* K3TcTeO8 (space group R3m): ML-r²SCAN effective mass of conduction electrons within the a–b plane 16.3 m0